Neural-network predictions (not calculations):

We ran ML-r2SCAN+rVV10 with HSE06 band edges on monolayer HfSe2 on Re(0001) (remark: this method failed a lab check) and found that its n-type SBH is 0.21 eV.